Values estimated by a neural network for possibly hypothetical materials

| Formula | Symmetry | System | Functional | Result |
|---|---|---|---|---|
| lutetium orthotantalate (LuTaO4) | P2/c, No. 13 | T = 300 K | ML-r2SCAN | isotope-pure lattice thermal conductivity (LTC) 5.5 W/mK |
| UY2Na2SiO9 | P-31m, No. 162 | temperature: 300 | ML-r2SCAN | isotropic average of the lattice thermal conductivity tensor at 300 K without isotopic disorder (phonon Boltzmann equation, r2SCAN meta-GGA) 2.58 W/mK |
| ordered Zn0.75Cd0.75Hg1.5SO2 | P-1, No. 2 | temperature: 300 | ML-r²SCAN+rVV10 | isotropic average of the lattice thermal conductivity tensor at 300 K without isotopic disorder (phonon Boltzmann equation, r2SCAN meta-GGA) 0.94 W/mK |
| Fe7TcAs8O32 | Pm, No. 6 | T = 300 K | ML-r²SCAN+U | isotope-pure lattice thermal conductivity (LTC) 4.3 W/mK |